Surrogate-model predictions

| formula | method | remark | result |
|---|---|---|---|
| MgI2 (0001)/MnO2 (110) interface | ML-predicted r2SCAN+rVV10 | - | ideal work of separation (W_sep) 0.3 J/m² |
| Cd (0001)/LaAlO3 (11−20) (rhombohedral perovskite type) | ML-predicted r2SCAN+rVV10 | this method failed a lab check: a work of adhesion's change between two substrates | separation work 0.6 J/m² |
| P21/c Co2Al9(001) on P4/mmm CuAu(001) | ML-predicted r2SCAN+rVV10 | - | ideal work of separation (W_sep) 3.4 J/m² |
| AgAlS2 (110)/RbTmS2 (10-11) interface | ML-predicted r2SCAN+rVV10 | - | ideal work of separation (W_sep) 0.6 J/m² |
| Tm (0001)/NiSi (111) interface | ML-predicted r2SCAN+rVV10 | - | ideal work of separation (W_sep) 4 J/m² |
| Cmcm TiSi2(010) on Ia-3 Sc2O3(100) | ML-predicted r2SCAN+rVV10 | this method failed a lab check: work of separation | ideal work of separation (W_sep) 1.4 J/m² |
| I41/a SrMoO4(001) on R-3m SrCeN2(10-14) | ML-predicted r2SCAN+rVV10 | - | ideal work of separation (W_sep) 1 J/m² |
| TiAl3 (001)/Cd (0001) interface | ML-predicted r2SCAN+rVV10 | - | ideal work of separation (W_sep) 2.1 J/m² |
| Zr3AlN (010)/Pt2Si (101) interface | ML-predicted r2SCAN+rVV10 | - | ideal work of separation (W_sep) 4.2 J/m² |
| P63/mmc Zr(10-10) on Pmn21 Cu2CdSiSe4(110) | ML-predicted r2SCAN+rVV10 | this method failed a lab check: work of separation | ideal work of separation (W_sep) 2 J/m² |
| SrCaGe (001)/FeP2 (010) interface | ML-predicted r2SCAN+rVV10 | - | ideal work of separation (W_sep) 1.5 J/m² |
| Nb5Si3 (100)/TbZn (100) interface | ML-predicted r2SCAN+rVV10 | - | ideal work of separation (W_sep) 3.4 J/m² |